Q: What does ML-r2SCAN with HSE06 band edges give for 6H-SiC (0001) contacted by In (remark: this method failed a lab check)?
A: The electron barrier is 1.00 eV.

Q: What does ML-r2SCAN with HSE06 band edges give for Si (110) contacted by ZrNi (remark: this method failed a lab check)?
A: The electron barrier is 0.38 eV.

Q: What does ML-r2SCAN with HSE06 band edges give for Sc on β-Ga2O3(-201) (remark: this method failed a lab check)?
A: The electron barrier is -0.17 eV.

Task: estimate the ML-r2SCAN with HSE06 band edges result for H-terminated diamond (111) contacted by Sb (remark: this method failed a lab check).
Answer: electron barrier 4.87 eV